Estimates from a network trained on simulations for known or invented materials (not first-principles results).

film of AlAsO4 (10-12) on monoclinic HfO2 (10-1) by ML-r2SCAN+rVV10 (remark: this method failed a lab check) → work per unit area to separate the interface into two free surfaces 2.19 J/m^2
ZrTe2/1L-h-BN junction by ML-r2SCAN+rVV10 → work of adhesion W_adh for rigid separation 0.25 J/m^2
ordered Rb0.5Li1.5S (C2/m), Va_{S} by ML-r2SCAN+rVV10 with HSE06 band edges (remark: further charges may be stable) → transition level ε(+/0) measured from the VBM 2.68 eV
Mg2ZrTi4Al4Cu(11-20) (P3m1) by ML-r2SCAN meta-GGA → work function 4.22 eV
YPt4Al (I4/mmm) by ML-r2SCAN meta-GGA → ωp 4.27 eV
Mg2SiTe4 (P2/m) by ML-HSE06 hybrid DFT → predicted E_gap 0.53 eV
CaZn2Sb2(100) (P-1), from the bulk band edges by ML-HSE06 hybrid DFT → ionization potential (IP) 3.88 eV
Ba2CaTeO6 (R-3) by ML-r2SCAN meta-GGA → electronic dielectric constant 3.63